Surrogate-model predictions for known or invented materials.

When Na8Sc2Al22Pt15 (P1, #1) is calculated with ML-HSE06, the predicted energy band gap is 0.00 eV.
When CsKN (R-3m, #166) is calculated with ML-DD-RSH-CAM with spin-orbit coupling, the predicted energy band gap is 1.44 eV.
We ran ML-HSE06 on K3Np3PaS8 (R-3m, #166) and found that its predicted energy band gap is 1.29 eV.
We ran ML-HSE06 on PrCdSbO (P4/nmm, #129) (remark: 4f levels left out) and found that its predicted energy band gap is 1.25 eV.
We ran ML-HSE06 on K2LaV3O10 (Pnn2) and found that its predicted energy band gap is 4.56 eV.
We ran ML-HSE06 on LiOsMoO3(PO4)2 (Cm, #8) and found that its predicted energy band gap is 1.95 eV.
We ran ML-HSE06 on RhSiIn (P21/c, #14) and found that its predicted energy band gap is 0.00 eV.
When Ba3Sr4Mg9I8Cl24 (P-3m1, #164) is calculated with an ML model of an optimally tuned hybrid with spin-orbit coupling, the predicted energy band gap is 6.25 eV.
When Fr4MnCdP4O19 (P-1, #2) is calculated with ML-HSE06, the predicted energy band gap is 2.20 eV.
When LaCoSb (P63/mmc, #194) is calculated with ML-HSE06 with spin-orbit coupling, the predicted energy band gap is 0.00 eV.
We ran ML-HSE06 on BaSi2O2N2 (Pbcn, #60) and found that its predicted energy band gap is 4.52 eV.
We ran ML-GW (G0W0@HSE06) on BaAg2SnSe4 (Ama2, #40) and found that its predicted energy band gap is 1.99 eV.
We ran ML-G0W0 with spin-orbit coupling on Sr5CaRu3H18 (P3m1, #156) and found that its predicted energy band gap is 3.88 eV.
We ran ML-HSE06 on SrBeAlNbN4 (P31) and found that its predicted energy band gap is 3.82 eV.
When Na4GaO4 (P-1, #2) is calculated with ML-HSE06, the predicted energy band gap is 3.63 eV.
We ran ML-HSE06 on HfTcO4 (P2/c, #13) and found that its predicted energy band gap is 3.10 eV.
We ran ML-HSE06 on FrCoS2 (C2/c, #15) and found that its predicted energy band gap is 1.86 eV.
We ran ML-DD-r2SCANH with spin-orbit coupling on K2LaNpTe2Se2 (P21/c) and found that its predicted energy band gap is 1.71 eV.
When V2Cu3Ni2Sb2 (P63/mmc, #194) is calculated with ML-HSE06, the predicted energy band gap is 0.00 eV.
We ran ML-HSE06 on SrCa30ZnO32 (P4/mmm) and found that its predicted energy band gap is 5.29 eV.
When ordered ZnTe0.375Se0.5S0.125 (Pmm2, #25) is calculated with ML-GW (G0W0@r2SCAN), the predicted energy band gap is 2.31 eV.
When Zr2Zn2Ge3N8 (Pc, #7) is calculated with ML-GW (G0W0@r2SCAN), the predicted energy band gap is 3.75 eV.
When Mn3Be9Nb2Se14 (C2/c) is calculated with ML-HSE06, the predicted energy band gap is 0.97 eV.
When ordered In0.875Ga0.125As (C2/c, #15) is calculated with ML-G0W0 with spin-orbit coupling, the predicted energy band gap is 0.33 eV.
We ran ML-HSE06 on Pd5GeSi (R3m, #160) and found that its predicted energy band gap is 0.00 eV.
When SN2 (P63/m, #176) is calculated with ML-DD-RSH-CAM with spin-orbit coupling, the predicted energy band gap is 6.94 eV.
We ran ML-HSE06 on Ag2CdGeS4 (Pna21) and found that its predicted energy band gap is 1.99 eV.
When RbNaLiAcBr6 (Pm, #6) is calculated with ML-HSE06, the predicted energy band gap is 5.47 eV.
We ran ML-HSE06 on NaSr4SiS4 (I-4, #82) and found that its predicted energy band gap is 2.15 eV.
We ran ML-HSE06 on ordered BaGe1.5Si0.5 (R32, #155) and found that its predicted energy band gap is 0.25 eV.
We ran ML-HSE06 on FeAl3(PO4)4 (Pm, #6) and found that its predicted energy band gap is 3.97 eV.
We ran ML-HSE06 on InAuSiSe3 (Cc) and found that its predicted energy band gap is 1.94 eV.